Machine-learning estimates, not calculations

| Crystal | Theory | Remark | Ideal work of separation [J m⁻²] |
|---|---|---|---|
| tetragonal Pd$_{4}$S(110)/orthorhombic MgB$_{4}$(101) stack | estimated r²SCAN+rVV10 | this method failed a lab check: work of separation | 3.46 |
| cubic AcH$_{2}$(111)/hexagonal close-packed Lu(10-10) stack | estimated r²SCAN+rVV10 | - | 1.71 |
| cubic Fe(100)/fcc Cu(110) stack | estimated r²SCAN+rVV10 | - | 3.3 |
| CuAu-I-type MnPt(101)/monoclinic SrAl$_{4}$O$_{7}$(100) stack | estimated r²SCAN+rVV10 | this method failed a lab check: work of separation | 0.88 |
| Pt$_{3}$Sn(111)/TaN-terminated Ta$_{2}$N(−12−11) interface | estimated r²SCAN+rVV10 | this method has passed no lab check, and failed one on pairs that react | 3.87 |
| orthorhombic Hf$_{3}$AlN(001)/hexagonal Mg(10-11) stack | estimated r²SCAN+rVV10 | - | 2.53 |
| In(101)/TiO2-terminated BaTiO$_{3}$(001) interface | estimated r²SCAN+rVV10 | this method failed a lab check: a work of adhesion's change between two substrates | 0.84 |
| Fm-3m Pt(111) on P63/mmc LiO(0001) | estimated r²SCAN+rVV10 | this method failed a lab check: work of separation | 1.16 |
| Pm-3m CuAu3(111) on R-3m Bi(01-12) | estimated r²SCAN+rVV10 | - | 1.31 |
| cubic LaMg(110)/CuAu-I-type MnPt(110) stack | estimated r²SCAN+rVV10 | - | 2.96 |
| orthorhombic PtGe(011)/delafossite PtCoO$_{2}$(0001) stack | estimated r²SCAN+rVV10 | - | 4.02 |
| Pd(111)/Sn-terminated Ti$_{2}$SnC(0001) interface | estimated r²SCAN+rVV10 | this method has passed no lab check, and failed one on pairs that react | 3.66 |
| Pm-3m TiIr3(110) on Pm-3n V3Si(110) | estimated r²SCAN+rVV10 | - | 7.1 |
| cubic ZrC(100)/monoclinic MgWO$_{4}$(11-1) stack | estimated r²SCAN+rVV10 | this method failed a lab check: work of separation | 1.51 |
| Fm-3m Fe3Al(100) on Fm-3m Pt(100) | estimated r²SCAN+rVV10 | - | 6.58 |
| tetragonal WSi$_{2}$(001)/NaCl-type KH(100) stack | estimated r²SCAN+rVV10 | this method failed a lab check: work of separation | 0.67 |